Predictions of a model fitted to DFT for possibly hypothetical materials (not calculations)

BaTm2O4 (R-3m), at 300 K; ML-r2SCAN; isotopically pure lattice thermal conductivity: 6.0 W/(m K)
Zr deposited on InAlAs2(001); ML-r2SCAN; interface energy: -1.21 J/m²